Formula; Functional; Remark; Mass density ρm [g/cm3]
amorphous Fe₀.₈₈B₀.₀₇Cu₀.₀₅ alloy; ML-DFT (r2SCAN); a learned potential made the glass; 7.58
a-Zn₀.₄₇Zr₀.₂₇Mg₀.₁₇Si₀.₀₉O₁.₃₆; ML-r²SCAN+rVV10; a learned potential made the glass; 4.84
amorphous Si85B15 oxynitride with 37% N; ML-r²SCAN+rVV10; a learned potential made the glass; 2.47
a-Zr₀.₈₅W₀.₁₅Ox; ML-r²SCAN+rVV10; a learned potential made the glass; 5.75
a-Al₀.₅₃Mg₀.₄Zr₀.₀₇O₁.₃₃; ML-r²SCAN+rVV10; a learned potential made the glass; 3.26
a-Te₀.₄₇Ge₀.₄₂Se₀.₁₁; ML-r²SCAN+rVV10; a learned potential made the glass; 5.31
a-Zr₀.₄Ta₀.₃₇W₀.₁₃Ti₀.₁O₂.₃₁; ML-r²SCAN+rVV10; a learned potential made the glass; 6.33
amorphous hafnium titanium oxynitride (Hf₀.₆₅Ti₀.₃₅O₁.₈₅₄N₀.₀₉₈); ML-r²SCAN+rVV10; a learned potential made the glass; 7.77
amorphous Bi64La19Hf17 oxide; ML-r²SCAN+rVV10; a learned potential made the glass; 8.07
a-Hf₀.₃₇Zr₀.₃₆Mg₀.₂₇O₁.₇₃; ML-r²SCAN+rVV10; a learned potential made the glass; 6.67
amorphous Co57B26P17; ML-DFT (r2SCAN); a learned potential made the glass; 7.28
amorphous Co87Hf8Si5; ML-DFT (r2SCAN); a learned potential made the glass; 9.55